# Neural-network predictions for known or invented materials

At the ML-r2SCAN+rVV10 level, PtSe2 monolayer on a Ru(0001) electrode shows an unrelaxed work of separation W_sep of 1.86 J m⁻².
At the ML-r2SCAN+rVV10 level, PdSe2 monolayer on an Ir(111) electrode shows an unrelaxed work of separation W_sep of 2.70 J m⁻².